Surrogate-model predictions

When a cobalt(0001) coating on 4H-type silicon carbide (10−10) is calculated with estimated r2SCAN+rVV10 (remark: this method failed its lab check), the interface separation energy is 3.33 J m⁻².

We ran estimated r2SCAN+rVV10 on a titanium carbide (100) (Fm-3m)/LuIr2(110) (Fd-3m) stack and found that its work of separation per unit area is 3.14 J m⁻².

We ran estimated r2SCAN+rVV10 on a ZrIr3(100) (Pm-3m)/bismuth triiodide (01-12) (R-3) stack (remark: this method failed a lab check: work of separation) and found that its work of separation per unit area is 1.95 J m⁻².

We ran estimated r2SCAN+rVV10 on a MgAg(110) (Pm-3m)/copper aluminum disulfide (101) (I-42d) stack (remark: this method failed a lab check: work of separation) and found that its work of separation per unit area is 0.95 J m⁻².